# Output of a DFT surrogate for known or invented materials

ML-r2SCAN run on K4BaB2Pt2O10 (Pmm2, No. 25) finished: dE_g/dP = 14 meV/GPa
ML-r2SCAN+U+rVV10 run on Fe5Ge3Te2I14 (C222, No. 21) finished: dE_g/dP = -96 meV/GPa
ML-r2SCAN run on Sr3Fe(FN)3 (P63/m) finished: dE_g/dP = 7 meV/GPa
ML-r2SCAN+U run on Ba2Co(SO3)2Cl2 (Pnnm, No. 58) finished: dE_g/dP = -8 meV/GPa
ML-r2SCAN run on YPS (Pnma, No. 62) finished: dE_g/dP = -21 meV/GPa
ML-r2SCAN run on MgSnAsP (I212121, No. 24) finished: dE_g/dP = 89 meV/GPa
ML-r2SCAN+U run on LiC2O5 (Cmc21) finished: dE_g/dP = -10 meV/GPa
ML-r2SCAN run on CaZrIrO6 (C2/m) finished: dE_g/dP = -6 meV/GPa
ML-r2SCAN run on YVO4 (I41/amd) finished: dE_g/dP = 9 meV/GPa
ML-r2SCAN run on CaScF5 (Immm, No. 71) finished: dE_g/dP = 48 meV/GPa
ML-r2SCAN+rVV10 run on O4H10Au2I2N2 (C2/c, No. 15) finished: dE_g/dP = -106 meV/GPa
ML-r2SCAN+rVV10 run on CdCl2 (Pnnm, No. 58) finished: dE_g/dP = 13 meV/GPa
ML-r2SCAN run on Sm(OH)2Br (Pnma, No. 62) (remark: 4f levels left out) finished: dE_g/dP = 18 meV/GPa
ML-r2SCAN+U run on Cd3YV2O8 (Amm2, No. 38) finished: dE_g/dP = -3 meV/GPa
ML-r2SCAN+rVV10 run on AsSbS (P63mc, No. 186) finished: dE_g/dP = -145 meV/GPa